compound; space group; system; theory; remark; result
USc3Be; C2/m; neutral U vacancy, U-rich growth conditions; ML-r2SCAN; -; formation energy 1.88 eV
glassy titanium magnesium zirconium oxynitride (Ti0.65Mg0.22Zr0.13O0.835N0.63); -; -; ML-r²SCAN+rVV10; a learned potential made the glass; formation energy -2.49 eV/atom
amorphous SiO2/HfO2 with a mixed-oxide dipole layer (50% Eu, 50% W); -; -; ML-r2SCAN; "a learned potential made the glass; this method failed a lab check; the HfO2 is largely crystalline"; threshold shift -0.291 V
FeIn2AuO6; R3; -; ML-r²SCAN+U and HSE06; -; electronic permittivity 5.72
amorphous La49Si38Al13 oxide; -; -; an ML model of a learned potential; -; density 4.60 g/cm³
Lu3Y5Te12; P1; -; ML-r2SCAN; -; hole mass 0.50 m_e
Ti12RuIn3; Pmmm; -; ML-r2SCAN; -; predicted band gap 0.00 eV
hexagonal TaB2(10-11) contact on orthorhombic Sr2Ge(100); -; -; ML-r²SCAN+rVV10 with HSE06 band edges; this method failed a lab check; electron barrier 0.46 eV
Zr6Mn11Co2Ge7; P6_3/mmc; -; ML-r2SCAN; -; predicted band gap 0.00 eV
SrB2Se4; Aem2; -; ML-r²SCAN, averaged at 300 K, over all directions; -; mean hole mass 0.95 mₑ
glassy Mg–As–Te–Se (12 at.% Mg, 50 at.% As, 21 at.% Te and 17 at.% Se); -; -; ML-r²SCAN with HSE06's shift; "a learned potential made the glass; this method failed a lab check"; predicted Tauc gap 1.05 eV
TlGeS2; Pnma; substitutional N on the S site, at the chemical potential limit most favorable to the defect; ML-r²SCAN+rVV10 with HSE06 band edges; further charges may be stable; formation energy with Fermi level in mid gap 2.02 eV